Surrogate-model predictions

formula & space group & system & functional & result \\
\hline
β-Ga2O3 & - & P on Ga's site next to interstitial Mn & surrogate HSE06 & neutral binding energy 0.84 eV \\
monoclinic HfO2 & P21/c & single Nb atom replacing Hf and Li at a site normally held by Hf on neighbouring sites & ML-estimated HSE06 & energy lowering upon pairing, Li_Hf(0) + Nb_Hf(+1) → Li_Hf–Nb_Hf(+1) 0.26 eV \\
zinc-blende ZnS & F-43m & O on the S sublattice immediately neighbouring a vacancy left by a missing Zn atom & estimated HSE06 & fixed-charge binding energy (q = +2) 0.92 eV \\
zinc-blende GaAs & - & S on As's site next to interstitial Li & surrogate HSE06 & binding energy with the Fermi level at the conduction band's bottom -0.03 eV \\
monoclinic ZrO2 & - & interstitial F and a single Ba atom replacing Zr on neighbouring sites & ML-predicted HSE06 & complex binding energy with E_F at mid-gap 0.47 eV \\
zinc-blende GaP & - & extra, interstitial manganese atom beside tellurium at a phosphorus site & ML-HSE06 & Fermi-level-dependent binding energy at the conduction band's bottom 0.51 eV \\
wurtzite AlN & - & Ba on Al's site next to Zr on Al's site & surrogate HSE06 & binding energy for all-neutral constituents 3.8 eV \\
zinc-blende BAs & - & F on the As site paired with a Li_i interstitial & ML-estimated HSE06 & binding energy (positive if they attract) (Fermi level at the valence band's top) -0.36 eV \\